lithium metaniobate [R-3], Ni substitutional on O, in the growth that favours it most | ML-r2SCAN with HSE06 band edges (remark: further charges may be stable) | defect formation energy with EF halfway between the VBM and CBM 1.47 eV
Sr2Cr3Cu6BiTe4O24 [Imm2], (010) surface, from the bulk band edges | ML-HSE06 | valence band maximum below the vacuum level 6.42 eV
CoIrP4 [P21] | ML-r2SCAN | formation energy from the elements -0.64 eV/atom
BaTi gate on a-HfO2 | ML-r2SCAN (remark: a learned potential made the glass) | unrelaxed interfacial separation energy per unit area 2.63 J m⁻²
SrBi2 [I4122] | ML-r2SCAN+rVV10 | shear modulus 15.1 GPa
a-Ta0.9Ga0.1O2.4 deposited on GaN | ML-r2SCAN with hybrid band edges (remark: a learned potential made the glass; this method failed a lab check) | conduction-band offset ΔEc (Ta0.9Ga0.1O2.4 minus GaN) 1.31 eV
Mg2Au [I4/mcm], (111) slab | ML-r2SCAN | E_surf 0.94 J m⁻²
C6H6I2N2O [P-1] | ML-r2SCAN | low-frequency dielectric constant 5.46
Zn4ZrRu3O12 [Cm] | ML-DD-RSH-CAM with spin-orbit coupling | predicted bandgap 2.35 eV
amorphous Hf64Sr17Zn12Si7 oxide | ML-r2SCAN+rVV10 (remark: a learned potential made the glass) | density 7.70 g cm⁻³
Ni3Zn16O19 [P43] | ML-r2SCAN+U | K0 171 GPa
ZnTa3Si6C12 [P-62m] | ML-r2SCAN+rVV10 | shear modulus 131 GPa
Hf–Mg–Sr–O–N glass (22.6 at.% Hf, 15.9 at.% Mg, 3.4 at.% Sr, 45.3 at.% O and 12.8 at.% N) | ML-r2SCAN with HSE06's shift (remark: a learned potential made the glass; this method failed a lab check) | predicted band gap energy by the Tauc method 4.00 eV
Zn0.375Mg0.625S/Zn0.5Mg0.5S on Zn0.8125Cd0.1875S(110) | ML-HSE06 + spin-orbit coupling (remark: this method failed a lab check) | conduction band offset of Zn0.5Mg0.5S with respect to Zn0.375Mg0.625S -0.03 eV
In0.1875Al0.75Ga0.0625As/Al0.125Ga0.875As0.9375Sb0.0625 on GaAs(001) | ML-HSE06 + spin-orbit coupling (remark: this method failed a lab check) | conduction band offset of Al0.125Ga0.875As0.9375Sb0.0625 with respect to In0.1875Al0.75Ga0.0625As -0.12 eV
amorphous Zr–Mo–Ni–N (48 at.% Zr, 30 at.% Mo, 8 at.% Ni and 14 at.% N) | ML-r2SCAN (remark: a learned potential made the glass) | energy of formation from the elements -0.35 eV/atom